Values estimated by a neural network for materials that may not exist

[ML-r2SCAN] CrB2 on AlGaN2(10-10): γ_int = 2.4 J/m^2
[ML-r2SCAN] SnSc3NS (P-3m1): ΔE_f = -1.6 eV/atom
[an ML model of the study of a defect (r2SCAN, against HSE06's band edges)] Al2Ge5O13 (P-1), Be_{i} defect (remark: further charges may be stable): mid-gap defect formation energy in the most favourable chemical-potential limit = 1.0 eV
[ML-r2SCAN+rVV10 with HSE06 band edges] hexagonal Cr2AlC(10-10)/tetragonal AgLaOS(102) contact (remark: this method failed a lab check): E_c − E_F at the interface = 0.8 eV
[ML-r2SCAN with HSE06 band edges] MgRbF3 (Pm-3m), S_{F} defect (remark: further charges may be stable): donor level (+/0) above E_v = 2.8 eV
[ML-r2SCAN+D3] glassy Se-Si (11 at.% Si, balance Se) (remark: a learned potential made the glass): formation energy per atom (ΔE_f) = -0.1 eV/atom
[ML-r2SCAN] HfMgAl2 (I4/mmm), (110) surface: vacuum work function = 3.8 eV
[ML-r2SCAN] Ta2HfO7 (Pna21): predicted energy gap = 3.6 eV